Ag(110)/1L-ZrS2 contact by ML-r2SCAN+rVV10 with HSE06 band edges (remark: this method failed a lab check) -> n-type SBH 0.29 eV
VN(100)/1L-WSSe (Se side down) contact by ML-r2SCAN+rVV10 with HSE06 band edges (remark: this method failed a lab check) -> n-type SBH 0.57 eV
Bi(0001)/1L-Sb2Te3 contact by ML-r2SCAN+rVV10 with HSE06 band edges (remark: this method failed a lab check) -> n-type SBH -0.25 eV
Ca2N/1L-Bi2Te3 contact by ML-r2SCAN+rVV10 with HSE06 band edges (remark: this method failed a lab check) -> n-type SBH -0.77 eV
Ti2CCl2/1L-InSe contact by ML-r2SCAN+rVV10 with HSE06 band edges (remark: this method failed a lab check) -> n-type SBH 0.70 eV
Au(100)/1L-MoTe2 contact by ML-r2SCAN+rVV10 with HSE06 band edges (remark: this method failed a lab check) -> n-type SBH 0.65 eV
monolayer WSSe (S side down) on Mo(110) by ML-r2SCAN+rVV10 with HSE06 band edges (remark: this method failed a lab check) -> n-type SBH 0.62 eV
NbN(100)/1L-MoSi2N4 contact by ML-r2SCAN+rVV10 with HSE06 band edges (remark: this method failed a lab check) -> n-type SBH -0.15 eV
Td-MoTe2/1L-PdS2 contact by ML-r2SCAN+rVV10 with HSE06 band edges (remark: this method failed a lab check) -> n-type SBH 0.85 eV
NbC(100)/1L-WS2 contact by ML-r2SCAN+rVV10 with HSE06 band edges (remark: this method failed a lab check) -> n-type SBH 0.23 eV
monolayer MoTe2 on In(001) by ML-r2SCAN+rVV10 with HSE06 band edges (remark: this method failed a lab check) -> n-type SBH 0.46 eV
monolayer GeSe on Pd(110) by ML-r2SCAN+rVV10 with HSE06 band edges (remark: this method failed a lab check) -> n-type SBH 1.00 eV
IrO2(110)/1L-arsenene contact by ML-r2SCAN+rVV10 with HSE06 band edges (remark: this method failed a lab check) -> n-type SBH 0.66 eV
VSe2/1L-GeSe contact by ML-r2SCAN+rVV10 with HSE06 band edges (remark: this method failed a lab check) -> n-type SBH 1.68 eV
Rh(100)/1L-TiS3 contact by ML-r2SCAN+rVV10 with HSE06 band edges (remark: this method failed a lab check) -> n-type SBH 0.12 eV
Ti(11-20)/1L-SnS contact by ML-r2SCAN+rVV10 with HSE06 band edges (remark: this method failed a lab check) -> n-type SBH 0.88 eV